Ga2MnSe3S (P1, #1) | ML-r²SCAN | hole mass: 1.69 m_0